Approximate values: calculated results with some random noise added.

Next is an interstitial oxygen impurity at the film-substrate interface of Si₀.₅Ge₀.₅ on Si(001) (1.69×10¹⁴/cm²) (remark: the alloy is an ordered stand-in), where approximate HSE06 puts the band offset shift (Si₀.₅Ge₀.₅ − Si) at about 0.1 eV.
With exchange and correlation described by approximate r2SCAN, the band offset shift (Si₀.₇₅Ge₀.₂₅ − Si) for an interstitial oxygen impurity at the film-substrate interface of Si₀.₇₅Ge₀.₂₅ on Si(110) (1.19×10¹⁴/cm²) (remark: the alloy is an ordered stand-in) is 0.0 eV.
The approximate r2SCAN result for the change in the band offsets of In₀.₅Al₀.₅As relative to In₀.₅Ga₀.₅As of Sc replacing Al, Ga or In at the interface of In₀.₅Al₀.₅As grown on (001) In₀.₅Ga₀.₅As (1.44×10¹⁴/cm²) is about 0.02 eV.
Based on approximate r2SCAN, the change in the band offsets of Al₀.₅Ga₀.₅As relative to GaAs for substitutional Sc on the Al or Ga site at the Al₀.₅Ga₀.₅As/GaAs(001) heterointerface (0.78×10¹⁴/cm²) is estimated at 0.00 eV.
For reference, the approximate r2SCAN band offset shift (GaP − Si) for C in place of Si at the interface of GaP on Si(001) (1.69×10¹⁴ per cm²) is 0.02 eV.
Density functional theory with approximate r2SCAN puts the change in the band offsets of In₀.₅Al₀.₅As relative to In₀.₅Ga₀.₅As for Fe replacing Al, Ga or In at the interface of In₀.₅Al₀.₅As grown on (001) In₀.₅Ga₀.₅As (1.44×10¹⁴/cm²) at 0.00 eV.
Approximate HSE06 predicts the band offset shift (GaP − Si) for magnesium occupying the silicon site at the interface of GaP grown on (001)-oriented silicon (1.69×10¹⁴/cm²) to be about 0.48 eV.
The approximate r2SCAN result for the change in the band offsets of AlN relative to GaN of the AlN/GaN(0001) heterostructure with an interfacial N atom replaced by Sb (0.71×10¹⁴/cm²) is -0.10 eV.
Applied to substitutional Sc on the Ga or In site at the In₀.₂₅Ga₀.₇₅As/GaAs(001) heterointerface (0.78×10¹⁴/cm²), approximate r2SCAN gives the change in the band offsets of In₀.₂₅Ga₀.₇₅As relative to GaAs as about 0.00 eV.
At the approximate r2SCAN level, the band offset shift (GaAs − Ge) for lead occupying the germanium site at the interface of GaAs grown on (001)-oriented germanium (1.55×10¹⁴/cm²) is about 0.0 eV.
The approximate r2SCAN functional places the band offset shift (GaAs − Ge) for selenium occupying the germanium site at the interface of GaAs grown on (001)-oriented germanium (0.78×10¹⁴/cm²) at about 0.18 eV.
For the change in the band offsets of AlN relative to GaN of substitutional Sc on the Al or Ga site at the AlN/GaN(0001) heterointerface (0.71×10¹⁴/cm²), approximate r2SCAN yields about 0.0 eV.
For O as an interstitial at the interface of Ge on Si(111) (1.95×10¹⁴ per cm²), we find the approximate r2SCAN change in band offsets (germanium relative to silicon) to be about 0.0 eV.
This section concerns Sc in place of Al or Ga at the interface of Al0.25Ga0.75N on GaN(0001) (0.95×10¹⁴ per cm²), whose change in the band offsets of Al₀.₂₅Ga₀.₇₅N relative to GaN in approximate r2SCAN is about 0.0 eV.
With the approximate r2SCAN functional, the band offset shift (GaP − Si) for Ge in place of Si at the interface of GaP on Si(001) (1.69×10¹⁴ per cm²) works out to about -0.02 eV.
We report the approximate r2SCAN change in the band offsets of Al₀.₂₅Ga₀.₇₅N relative to GaN for substitutional Fe on the Al or Ga site at the Al₀.₂₅Ga₀.₇₅N/GaN(0001) heterointerface (2.85×10¹⁴/cm²) as about 0.01 eV.
